Learned estimates of DFT results for known or invented materials (not first-principles results):

ML-r²SCAN+U gives HfGe<sub>3</sub>O<sub>8</sub> (P2/c, monoclinic) (remark: without LO-TO splitting) a highest optical phonon frequency at Γ of 846 1/cm.